Rough figures, taken from calculations and perturbed at random

polar orthorhombic HfO2, Ta at a Hf site beside Mg on the Hf site by approximate HSE06 (remark: some electrons of Mg_Hf–Ta_Hf(-6) may be the host's own; Mg_Hf–Ta_Hf(-6) may not be converged; some electrons of Mg_Hf–Ta_Hf(-7) may be the host's own; Mg_Hf–Ta_Hf(-7) may not be converged) -> transition level above valence band (-6/-7) 5.79 eV